formula	symmetry	case	functional	result
ThOSe	P4/nmm, tetragonal	(001) surface plane	ML-r2SCAN	ionization energy 6.39 eV
SnHfF6	P2/c, monoclinic	-	ML-r2SCAN	static ε_r 17.7